Estimated by a model fitted to DFT

HfZrO4 (hafnium zirconate) [Pc, monoclinic], defect pair of a Ge-on-Hf substitution and a vacancy on the Hf sublattice, an ordered alloy; surrogate DFT-HSE06 (remark: shallow levels aren't counted); charge-state transition level (2-/4-) referenced to the VBM 1.92 eV
hexagonal La2O3 [P-3m1], C on O's site next to interstitial F; estimated DFT-HSE06 (remark: shallow levels aren't counted); charge-state transition level (3+/+) referenced to the VBM 3.03 eV
4H-SiC [P63mc], Re on C's site next to interstitial Cl; ML-predicted DFT-HSE06 (remark: shallow levels aren't counted); charge-state transition level (3+/2+) referenced to the VBM 0.73 eV
bixbyite indium sesquioxide, defect pair of a C-on-O substitution and an O self-interstitial; ML-predicted DFT-HSE06 (remark: shallow levels aren't counted); charge-state transition level (5+/4+) referenced to the VBM 0.57 eV
beta-gallia [C2/m, monoclinic], defect pair of a Mg-on-Ga substitution and a Mo-on-Ga substitution; surrogate DFT-HSE06 (remark: shallow levels aren't counted); charge-state transition level (+/0) referenced to the VBM 2.45 eV
cassiterite (tin(IV) oxide), defect pair of a Hf-on-Sn substitution and interstitial C; ML-predicted DFT-HSE06 (remark: shallow levels aren't counted); charge-state transition level (2+/0) referenced to the VBM 2.54 eV
GaN (gallium mononitride), defect pair of a vacancy on the N sublattice and interstitial O; estimated DFT-HSE06 (remark: shallow levels aren't counted); charge-state transition level (+/-) referenced to the VBM 2.08 eV
InP (indium monophosphide), defect pair of a Cl-on-P substitution and interstitial vanadium; estimated DFT-HSE06 (remark: shallow levels aren't counted); charge-state transition level (2+/+) referenced to the VBM 0.72 eV
h-boron nitride [P6_3/mmc, hexagonal], defect pair of a Sb-on-B substitution and a Si-on-B substitution; ML-predicted DFT-HSE06 (remark: shallow levels aren't counted); charge-state transition level (2+/+) referenced to the VBM 1.44 eV
C [Fd-3m], B on C's site next to interstitial Cr; ML-estimated DFT-HSE06 (remark: shallow levels aren't counted); charge-state transition level (0/-) referenced to the VBM 5.04 eV
InGaZnO4 (indium gallium zinc oxide) [P2/m, monoclinic], defect pair of an Ag-on-Ga substitution and an Al-on-Ga substitution, an ordered alloy; estimated DFT-HSE06 (remark: shallow levels aren't counted); charge-state transition level (+/0) referenced to the VBM 0.49 eV
baddeleyite-type hafnium dioxide, defect pair of a Mg-on-Hf substitution and an O self-interstitial; surrogate DFT-HSE06 (remark: shallow levels aren't counted); charge-state transition level (0/2-) referenced to the VBM 1.73 eV
anatase (titanium(IV) oxide), defect pair of an As-on-O substitution and a Mo-on-Ti substitution; surrogate DFT-HSE06 (remark: shallow levels aren't counted); charge-state transition level (3+/+) referenced to the VBM 2.21 eV
diamond cubic Si [Fd-3m], interstitial Mn next to interstitial N; ML-estimated DFT-HSE06 (remark: shallow levels aren't counted); charge-state transition level (+/0) referenced to the VBM 0.6 eV
ZnO (zinc monoxide), defect pair of a Cu-on-Zn substitution and a Cu-on-Zn substitution; ML-predicted DFT-HSE06 (remark: shallow levels aren't counted); charge-state transition level (+/0) referenced to the VBM 0.23 eV
tetragonal SrTiO3 [I4/mcm], Ge on Sr's site next to a vacancy of Ti; ML-predicted DFT-HSE06 (remark: shallow levels aren't counted); charge-state transition level (2+/2-) referenced to the VBM 1.12 eV
m-zirconium oxide, defect pair of a C-on-O substitution and an In-on-Zr substitution; ML-estimated DFT-HSE06 (remark: shallow levels aren't counted); charge-state transition level (+/0) referenced to the VBM 3.21 eV
HfSiO4 (hafnium(IV) silicate) [I4_1/amd, tetragonal], defect pair of an As-on-Hf substitution and a Ga-on-Si substitution; ML-predicted DFT-HSE06 (remark: shallow levels aren't counted); charge-state transition level (+/0) referenced to the VBM 0.5 eV
β-Si3N4 [P63/m], B on Si's site next to Cd on Si's site; ML-DFT-HSE06 (remark: shallow levels aren't counted); charge-state transition level (0/-) referenced to the VBM 0.78 eV
alpha-aluminium oxide [R-3c, rhombohedral], defect pair of a Zr-on-Al substitution and interstitial Mn; surrogate DFT-HSE06 (remark: shallow levels aren't counted); charge-state transition level (5+/4+) referenced to the VBM 0.25 eV
rutile GeO2 [P42/mnm], vacancy of Ge next to interstitial Cl; estimated DFT-HSE06 (remark: shallow levels aren't counted); charge-state transition level (2+/+) referenced to the VBM 0.45 eV
ZrSiO4 (zirconium(IV) silicate) [I4_1/amd, tetragonal], defect pair of a Be-on-Zr substitution and a F-on-O substitution; ML-DFT-HSE06 (remark: shallow levels aren't counted); charge-state transition level (-/3-) referenced to the VBM 6.26 eV
α-quartz silicon(IV) oxide, defect pair of an O-on-Si antisite defect and a vacancy on the O sublattice; surrogate DFT-HSE06 (remark: shallow levels aren't counted); charge-state transition level (0/-) referenced to the VBM 5.18 eV
rhombohedral perovskite lanthanum aluminum oxide, defect pair of a C-on-La substitution and a Ga-on-Al substitution; surrogate DFT-HSE06 (remark: shallow levels aren't counted); charge-state transition level (+/-) referenced to the VBM 3.45 eV